Estimated by a model fitted to DFT

When the (Ti_La + H_i) complex in A-type lanthana is calculated with estimated HSE, the Eb for Fermi level at the conduction band minimum (energy cost of separating the pair) is 0.1 eV.
When La_i migration in rhombohedral yttrium oxyfluoride (q = +3) is calculated with ML-predicted HSE, the migration barrier is 2.45 eV.
When Sn on Ga's site next to interstitial Ga in β-Ga2O3 (space group C2/m) is calculated with ML-estimated HSE (remark: shallow levels aren't counted), the ε(4+/2+) − Ev is 3.1 eV.
When the (Sc_Mg + Ni_i) complex in magnesium oxide (MgO) is calculated with estimated HSE (remark: shallow levels aren't counted), the Ec − ε(3+/2+) is 4.91 eV.